Properties predicted by machine learning for real and hypothetical materials.

crystal	space group	system	theory	surface energy [J/m²]
MgTi15Ir4Pt2Rh8	Amm2	(113) surface	ML-r2SCAN meta-GGA	2.1